A fitted model's guesses.

ML-r2SCAN gives SrBiO(BO3) [Pnma, no. 62] (remark: without LO-TO splitting) a highest phonon wavenumber at q = 0 (without LO–TO splitting) of 1354 cm^-1.